These calculated values have been blurred a little, so none is exact

compound & symmetry & system & theory & remark & result \\
\hline
wurtzite ZnO & - & S-on-O substitution in the first coordination shell of Ag on the Zn sublattice & approximate HSE06 & - & E_C − ε(+3/0) 1.66 eV \\
monoclinic HfO2 & P21/c & Al-on-Hf substitution paired with one Al atom in place of a host Hf atom at nearest-neighbour distance & approximate HSE06 & - & binding energy (positive if they attract) (between neutral defects) 1.6 eV \\
zinc-blende BAs & - & single Be atom replacing B adjacent to one Be atom in place of a host B atom & approximate HSE06 & - & binding energy (positive if they attract) (Be_B(-1) + Be_B(-1) → Be_B–Be_B(-2)) -0.64 eV \\
theta-Al2O3 & C2/m & complex of a Ga_Al substitution and a hydrogen interstitial & approximate HSE06 & - & position of the +1/-1 level above the VBM 3.83 eV \\
4H-SiC & P63mc & extra, interstitial F atom beside Mg at a Si site & approximate HSE06 & - & binding energy (positive if they attract) (between neutral defects) 3.61 eV \\
alpha-quartz SiO2 & - & substitutional Hf on the Si sublattice paired with substitutional N on the O sublattice & approximate HSE06 & - & position of the +1/0 level above the VBM 1.85 eV \\
monoclinic ZrO2 & - & F on O's site next to Nb on Zr's site & approximate HSE06 & - & charge-conserving binding energy for F_O(+1) + Nb_Zr(0) → F_O–Nb_Zr(+1) -0.36 eV \\
diamond cubic Si & Fd-3m & substitutional Sn on the Si site paired with a single Ga atom replacing Si at nearest-neighbour distance & approximate HSE06 & - & binding energy (positive if they attract) (Ga_Si(-1) + Sn_Si(0) + h⁺ → Ga_Si–Sn_Si(0)) -0.28 eV \\
wurtzite GaN & P63mc & nearest-neighbor pair of a N interstitial and Al in place of one Ga atom & approximate HSE06 & - & binding energy (positive if they attract) (Al_Ga(0) + N_i(+2) → Al_Ga–N_i(+2)) 0.07 eV \\
beta-Ga2O3 & C2/m & C_O-Si_Ga complex & approximate HSE06 & - & energy lowering upon pairing, C_O(-2) + Si_Ga(+1) → C_O–Si_Ga(-1) 0.9 eV \\
zinc-blende GaAs & - & Cu on Ga's site next to Mg on Ga's site & approximate HSE06 & - & E(-1/-2) − E_VBM 0.59 eV \\
tetragonal SrTiO3 & - & Al on Ti's site next to Nb on Ti's site & approximate HSE06 & sensitive to the host's soft mode; the perfect host can distort, which the reference lacks & binding energy (positive if they attract) (between neutral defects) 2.78 eV \\
hexagonal La2O3 & - & Sr replacing a La atom beside a F atom occupying an O site & approximate HSE06 & the host may rearrange around Sr_La(+1) & binding energy with the Fermi level at the host's own trapped hole's level -0.39 eV \\
InGaZnO4 & P2/m & W_In-V_Ga pair, an ordered alloy & approximate HSE06 & W_In–v_Ga(0) can rearrange into a lower defect; W_In–v_Ga can rearrange into a lower defect; W_In(+3) may not be converged; v_Ga can rearrange into a lower defect & binding energy (positive if they attract) (W_In(+3) + v_Ga(-3) → W_In–v_Ga(0)) 3.66 eV \\
Nb & Im-3m & Pt migration by the vacancy mechanism, bcc, on Nb's site, paired with a vacancy of Nb & approximate r2SCAN & - & activation energy for migration (in all three dimensions) 1.65 eV \\
wurtzite AlN & - & Y at a site normally held by Al adjacent to a single Al vacancy & approximate HSE06 & Y_Al–v_Al(+1) can rearrange into a lower defect; Y_Al–v_Al can rearrange into a lower defect; the host may rearrange around Y_Al–v_Al(+1) & E_C − ε(+1/0) 4.6 eV \\
HfZrO4 & Pc & substitutional fluorine on the oxygen sublattice beside aluminum on the zirconium site, an ordered alloy & approximate HSE06 & - & complex binding energy with E_F at mid-gap 0.57 eV \\